AgInAlLiSe₄ [No. 99]
functional: ML-r²SCAN+rVV10
shear modulus: 14 GPa

Ba3Te2Cl [P-3m1]
functional: ML-r2SCAN
resistivity at 300 K: 45 μΩ cm

a-Ti–Si–La–O (16.2 at.% Ti, 15.2 at.% Si, 2.4 at.% La and 66.3 at.% O)
functional: ML-r²SCAN+rVV10
remark: a learned potential made the glass
Young's modulus: 80 GPa

K₃SbO₄ [No. 91], (001) slab
functional: ML-r2SCAN
surface energy: 0.4 J/m²

SrFe2O4 [P21/c]
functional: ML-HSE06
electronic permittivity: 3.8

Ta₂Co/4H-SiC(0001) metal-semiconductor junction
functional: ML-r2SCAN
interface energy: 1.7 J/m²

BiZnSr₂As [No. 11]
functional: ML-HSE06
predicted band gap: 0.7 eV

GaSe(0001) [P6₃/mmc] on a tetragonal HfSiO₄(110) substrate
functional: ML-r²SCAN+rVV10 with HSE06 band edges
valence offset (film less substrate): 4.1 eV

In₄Ge₃As₃Au₁₀ [No. 156]
functional: ML-r²SCAN+rVV10
energy of formation: -0.1 eV per atom

tetragonal InGaSb₂(100) [zincblende (110)] on a tetragonal ZnF₂(100) substrate
functional: ML-r²SCAN+rVV10 with HSE06 band edges
valence offset (film less substrate): 5.1 eV

LuPtSb [F-43m]
functional: ML-r2SCAN
hole mass: 0.20 m_e

HoB₂ [No. 191], (213̄1) slab
functional: ML-r²SCAN+rVV10
surface energy: 2.5 J/m²

W₂CeNaO₈ [No. 82]
functional: ML-r²SCAN+U
mean electron mass: 6 electron masses

Sn(100) on In2O3(110) (bixbyite structure)
functional: ML-r²SCAN+rVV10 with HSE06 band edges
electron barrier: -0.3 eV

SiO₂ [No. 82], (132) slab
functional: ML-r2SCAN
surface energy: 1.7 J/m²

Nb4Au [Fmmm]
functional: ML-r2SCAN
energy of formation: 0.0 eV per atom

CsBiZnSe3 [Cmcm]
functional: ML-r²SCAN+rVV10
hole mass: 0.7 m_e

a-SiB₁.₈₄₂C₁.₃₆₈N₁.₀₅₃ (2.934 g/cm3)
functional: ML-r²SCAN+rVV10
remark: a learned potential made the glass
formation energy: -0.2 eV/atom

TlK₅S₄ [No. 59]
functional: ML-r2SCAN
hole mass: 4 m_e

interface between Pt₃Sn(111) and rutile-structured OsO₂(101)
functional: ML-r²SCAN+rVV10
remark: this method failed a lab check
work of separation: 1.8 J/m²

NiCdO₂ [No. 63], at a temperature of 300 K
functional: ML-r²SCAN+U
isotopically pure lattice thermal conductivity: 12 W/(m K)

a-Hf–W–Ga–O (12.1 at.% Hf, 10.9 at.% W, 8.1 at.% Ga and 68.9 at.% O)
functional: ML-r²SCAN+rVV10
remark: a learned potential made the glass
Young's modulus: 71 GPa

W in Al at 900 K
functional: ML-r2SCAN
free energy of segregation to grain boundaries: -0.3 eV

β-Al0.5In0.25Ga1.25O3/β-Al1.5In0.25Ga0.25O3 on β-Al1.25In0.25Ga0.5O3(−201)
functional: an ML model of a dielectric-dependent hybrid+SOC
remark: this method failed a lab check
hole barrier from the first layer into the second: 0.4 eV